Surrogate-model predictions

Calculations on a Nb(110) (Im-3m)/TlI(111) (Cmcm) junction with ML-r2SCAN+rVV10 (remark: this method failed a lab check: work of separation) yield a work of separation of 1.24 J/m^2.
Calculations on a RbDyS2(11-20) (R-3m)/GeSe(100) (Pnma) junction with ML-r2SCAN+rVV10 yield a work of separation of 0.56 J/m^2.
Calculations on a TiGe2(001) (Fddd)/MnPt(110) (P4/mmm) junction with ML-r2SCAN+rVV10 yield a work of separation of 3.2 J/m^2.
Calculations on a Cr3C(010) (Pnma)/Zr2Ni(110) (I4/mcm) junction with ML-r2SCAN+rVV10 yield a work of separation of 5.09 J/m^2.
Calculations on P6/mmm YB2(10-11) on I4/mmm Ba2PbO4(001) with ML-r2SCAN+rVV10 (remark: this method failed a lab check: work of separation) yield a work of separation of 3.26 J/m^2.
Calculations on Fd-3m ScNi2(110) on P-421m AgYTe2(100) with ML-r2SCAN+rVV10 (remark: this method failed a lab check: work of separation) yield a work of separation of 2.01 J/m^2.
Calculations on a Cd(0001) coating on B-terminated aluminium diboride-structured TiB2(0001) with ML-r2SCAN+rVV10 (remark: this method has passed no lab check, and failed one on pairs that react) yield a work of separation of 2.11 J/m^2.
Calculations on Fm-3m ScAs(100) on Fm-3m Ir(100) with ML-r2SCAN+rVV10 yield a work of separation of 3.77 J/m^2.